Predictions of a model fitted to DFT for possibly hypothetical materials (not first-principles results).

Crystal, Symmetry, Case, Functional, Remark, Result
I4̄2d CuGaS₂(101)/P6₃/mmc BN(0001), -, -, ML-r2SCAN+rVV10, this method failed a lab check, work of separation 0.2 J/m²
glassy Sn₀.₇₆In₀.₁₁Si₀.₁Ba₀.₀₃O₁.₉₁₅, -, -, ML-r2SCAN with HSE06's shift, a learned potential made the glass; this method failed a lab check, predicted Tauc gap 2.5 eV
trigonal Hf₂ScNaS₆, P3̄1m, "Hf vacancy, in the growth regime where the defect forms most readily", ML-r2SCAN+rVV10 with HSE06 band edges, further charges may be stable, formation energy with Fermi level in mid gap 2.8 eV
Al2FeGe, P42/mmc, -, ML-PBEsol, -, shear modulus 66 GPa
Rb3V(PO4)2, P-3m1, -, ML-r2SCAN+U, -, shear modulus 38 GPa
amorphous Ge46Al15Se21Te18, -, -, ML-r2SCAN+D3, a learned potential made the glass, formation energy -0.2 eV/atom
Ta(111) contact to WS₂ monolayer, -, -, ML-r2SCAN+rVV10 with HSE06 band edges, this method failed a lab check, electron barrier 0.6 eV
triclinic Mo₃MgS₄, P1̄, "Si on the S site, in the growth regime where the defect forms most readily", ML-r2SCAN with HSE06 band edges, further charges may be stable, formation energy with Fermi level in mid gap 2.3 eV
orthorhombic MoMgY₂O₆, Pmmn, Mg-on-Y antisite defect, ML-r2SCAN with HSE06 band edges, further charges may be stable, transition level above valence band (0/-1) 0.9 eV
monoclinic VCo₄GeTe₃Mo₃O₂₄, C2/c, -, ML-r2SCAN+U and HSE06, -, static dielectric constant 11
Pt(100) contact to GaS monolayer, -, -, ML-r2SCAN+rVV10 with HSE06 band edges, this method failed a lab check, electron barrier 1.1 eV
orthorhombic CuCr₅, Cmmm, (010) slab, ML-r2SCAN, -, surface energy 2.3 J/m2